Estimated by a model fitted to DFT

Crystal & Method & Remark & Result \\
\hline
AcH₂(110) on a NbRuSb(110) substrate & surrogate r2SCAN+rVV10 & this method failed a lab check: work of separation & separation work 2.59 J m⁻² \\
Zr₃AlN(001) on a NaTlO₂(10-14) substrate & surrogate r2SCAN+rVV10 & this method failed a lab check: work of separation & separation work 4.13 J m⁻² \\
VTc(111) on a t-HfO₂(101) substrate & surrogate r2SCAN+rVV10 & this method failed a lab check: work of separation & separation work 2.1 J m⁻² \\
P63/mmc Ru(10-10) on C2/m As2Te3(100) & surrogate r2SCAN+rVV10 & this method failed a lab check: work of separation & separation work 2.87 J m⁻² \\
La₂TiO₅(001) on a Bi₂In₄S₉(001) substrate & surrogate r2SCAN+rVV10 & - & separation work 1.36 J m⁻² \\
Nb₂GaC(0001) on a CaCN₂(01-12) substrate & surrogate r2SCAN+rVV10 & this method failed a lab check: work of separation & separation work 1.37 J m⁻² \\
Pnnm FeAs2(010) on F-43m CdS(110) & surrogate r2SCAN+rVV10 & - & separation work 0.48 J m⁻² \\
Pnma BiF3(101) on F-43m CdS(111)B & surrogate r2SCAN+rVV10 & - & separation work 0.94 J m⁻² \\
tetragonal MoO₂(100) on an YPt₂(111) substrate & surrogate r2SCAN+rVV10 & - & separation work 3.36 J m⁻² \\
I41/amd Mo2N(101) on Pm-3m NiAl(110) & surrogate r2SCAN+rVV10 & - & separation work 3.96 J m⁻² \\
Fd-3m HfMo2(100) on P21/m ZrS3(001) & surrogate r2SCAN+rVV10 & this method failed a lab check: work of separation & separation work 2.87 J m⁻² \\
Fd-3m YIr2(110) on Pnma GdAlO3(001) & surrogate r2SCAN+rVV10 & this method failed a lab check: work of separation & separation work 1.93 J m⁻² \\
HoRh(110) on an AuSn₄(010) substrate & surrogate r2SCAN+rVV10 & - & separation work 2.05 J m⁻² \\
Fm-3m Ca(100) on F-43m HfPdSn(100) & surrogate r2SCAN+rVV10 & this method failed a lab check: work of separation & separation work 1.91 J m⁻² \\
TiC(100) on a TiRe(110) substrate & surrogate r2SCAN+rVV10 & - & separation work 4.61 J m⁻² \\
LaZn(110) on a RbN₃(001) substrate & surrogate r2SCAN+rVV10 & this method failed a lab check: work of separation & separation work 0.71 J m⁻² \\
Ti₃AlN(111) on an Au(111) substrate & surrogate r2SCAN+rVV10 & - & separation work 3.91 J m⁻² \\
Fm-3m Co2MnSn(111) on F-43m SiC(110) & surrogate r2SCAN+rVV10 & this method failed a lab check: work of separation & separation work 3.79 J m⁻² \\
tetragonal MoO₂(001) on a CsAu(110) substrate & surrogate r2SCAN+rVV10 & this method failed a lab check: work of separation & separation work 0.9 J m⁻² \\
MgAu(110) on a SnO₂(101) substrate & surrogate r2SCAN+rVV10 & this method failed a lab check: work of separation & separation work 2.4 J m⁻² \\
Ta(110) on a trigonal Si₃N₄(10-10) substrate & surrogate r2SCAN+rVV10 & this method failed a lab check: work of separation & separation work 3.99 J m⁻² \\
Pd₄S(110) on a Pt(110) substrate & surrogate r2SCAN+rVV10 & - & separation work 3.57 J m⁻² \\
Hf₂S(0001) on a TiSb₂(101) substrate & surrogate r2SCAN+rVV10 & - & separation work 3.06 J m⁻² \\
ZrMo₂(111) on a Sc₃InN(100) substrate & surrogate r2SCAN+rVV10 & - & separation work 3.34 J m⁻² \\
Mg(0001) on CaSnO3(001) (orthorhombic perovskite structure) & surrogate r2SCAN+rVV10 & this method failed a lab check: a work of adhesion's change between two substrates & ideal work of separation (W_sep) 3.11 J m⁻² \\
WB(001) on a rhombohedral GeTe(11-20) substrate & surrogate r2SCAN+rVV10 & this method failed a lab check: work of separation & separation work 1.51 J m⁻² \\
interface between Ba(110) and NbC(110) & surrogate r2SCAN+rVV10 & this method has passed no lab check, and failed one on pairs that react & ideal work of separation (W_sep) 2.31 J m⁻² \\
Pb(111) on MoB(112) (α-MoB structure) & surrogate r2SCAN+rVV10 & this method has passed no lab check, and failed one on pairs that react & ideal work of separation (W_sep) 1.73 J m⁻² \\
ThN(100) on an IrF₃(10-14) substrate & surrogate r2SCAN+rVV10 & this method failed a lab check: work of separation & separation work 4.64 J m⁻² \\
CoGe₂(110) on a NaBr(110) substrate & surrogate r2SCAN+rVV10 & this method failed a lab check: work of separation & separation work 0.68 J m⁻² \\
Pd₅B₂(100) on a Na₂Te(110) substrate & surrogate r2SCAN+rVV10 & this method failed a lab check: work of separation & separation work 1.3 J m⁻² \\
In(110) on a Cs(100) substrate & surrogate r2SCAN+rVV10 & - & separation work 0.92 J m⁻² \\